Estimated by a model fitted to DFT

Calculations on As on C's site next to Ga on Si's site in 4H-SiC with ML-HSE06 yield a binding energy with the Fermi level at the valence band's top of 0.34 eV.

Calculations on interstitial Fe next to interstitial Fe in α-Al2O3 with estimated HSE06 (remark: shallow levels aren't counted) yield a position of the +5/+4 level above the VBM of 0.8 eV.

With estimated HSE06, we obtain for La occupying one Hf site as a nearest neighbour of Cd occupying one Hf site in monoclinic HfO2 (P21/c) (remark: shallow levels aren't counted) a ε(0/-1) − E_V of 0.87 eV.

Calculations on an interstitial Si atom with one C atom in an interstitial position as its nearest neighbour in diamond cubic Si (Fd-3m) with ML-estimated HSE06 (remark: shallow levels aren't counted) yield a +1/0 charge-state transition energy above the VBM of 0.57 eV.

Calculations on substitutional Zr on the Al site paired with As substituting for N at nearest-neighbour distance in 2H-AlN with ML-HSE06 (remark: shallow levels aren't counted) yield a transition level below conduction band (0/-1) of 0.63 eV.

Calculations on substitutional K on the Ga site directly beside the C-on-N substitution in wurtzite GaN (P63mc) with ML-estimated HSE06 (remark: shallow levels aren't counted) yield a location of ε(+4/+2) above the valence band edge of 0.63 eV.